{"compound": "La₂RbBGeTe₂", "space_group": "#194", "method": "ML-r2SCAN+rVV10", "net moment [μB/atom]": 0.00}
{"compound": "Mn₂TiSi₂", "space_group": "#139", "method": "ML-r²SCAN", "rms Fermi velocity [×10⁵ m/s]": 4.3}
{"compound": "K2Cd2PoO6", "space_group": "P63mc", "method": "ML-r²SCAN", "distance to the next valence band [eV]": 0.00}
{"compound": "Sr2La4YZrZn4Sn3", "space_group": "P1", "method": "ML-r²SCAN", "elastic constant (C13) [GPa]": 31}
{"compound": "SrNi₃Sb₂O₉", "space_group": "#2", "system": "temperature: 300 K", "method": "ML-r²SCAN", "median lifetime (heat carriers) [ps]": 12}
{"compound": "Co₇Fe₂Ru₃", "space_group": "#166", "method": "ML-r²SCAN", "density [g/cm³]": 10}
{"compound": "MoRh2", "space_group": "Pnma", "method": "ML-r²SCAN", "interband ε2 (1 eV)": 63}
{"compound": "Ga₂Sc₄Y₆Se₃S₆N₆", "space_group": "#21", "system": "temperature: 300 K", "method": "ML-r²SCAN", "heat capacity weighted anharmonic linewidth percent of frequency": 1.4}
{"compound": "Y₃SeBr₇", "space_group": "#156", "method": "ML-r2SCAN+SOC", "r2SCAN gap with the coupling [eV]": 3.4}
{"compound": "AgBiF₄", "space_group": "#141", "method": "ML-r²SCAN", "transverse sound speed [km/s]": 1.7}
{"compound": "NAu₂In", "space_group": "#51", "method": "ML-r²SCAN", "colour CIELAB (L*)": 72}
{"compound": "Li4Bi2WO10", "space_group": "Pc", "method": "ML-r2SCAN+U+rVV10", "elastic constant (C12) [GPa]": 50}
{"compound": "Li₄NCl", "space_group": "#166", "method": "ML-r²SCAN", "estimated least direct gap slope with log volume [eV]": -1.0}
{"compound": "HfNbAs4", "space_group": "P2/m", "method": "ML-r2SCAN+rVV10", "interband ε2 (5 eV)": 14}
{"compound": "Al₂RhMg₃Y₃", "space_group": "#189", "method": "ML-r²SCAN", "formation energy with spin-orbit coupling [eV/atom]": -0.5}
{"compound": "Sn₃AuBa", "space_group": "#107", "system": "point defect V_{Sn}×, in the tin-rich limit", "method": "ML-r²SCAN", "unrelaxed formation energy [eV]": 1.0}
{"compound": "Mg₃Se₂Te", "space_group": "#5", "method": "ML-r2SCAN+rVV10", "cohesive energy [eV/atom]": 3.5}
{"compound": "Sn₄Ga₃AgEr₂", "space_group": "#115", "method": "ML-r²SCAN", "states at Fermi level [per eV per atom]": 0.34}
{"compound": "AgRb₂Br₃", "space_group": "#62", "method": "ML-r2SCAN+rVV10 shifted to the HSE06 gap", "Abbe number": 29}
{"compound": "Pd₅Fe₅Pr₆La₄O₃₀", "space_group": "#2", "method": "ML-r2SCAN+U", "remark": "4f levels left out", "estimated least direct gap slope with log volume [eV]": 0.5}
{"compound": "GaRu₄Fe₅", "space_group": "#123", "method": "ML-r²SCAN", "interband ε2 (5 eV)": 8.3}
{"compound": "tungsten(110)/gallium nitride (101̄0) (wurtzite structure)", "method": "ML-r2SCAN+rVV10", "remark": "this method failed a lab check", "work of adhesion (at most twice the metal's surface energy) [J/m²]": 2.9}
{"compound": "InAu₂Dy₂", "space_group": "#127", "method": "ML-r²SCAN", "states at the Fermi level [per eV per atom]": 0.60}
{"compound": "Hf3Sb4As2Pt6", "space_group": "P3221", "method": "ML-r2SCAN+rVV10", "net moment [μB/atom]": 0.00}